SrIn<sub>4</sub>Se<sub>7</sub> [P2<sub>1</sub>/c] / ML-HSE06 hybrid DFT / estimated band gap 2.07 eV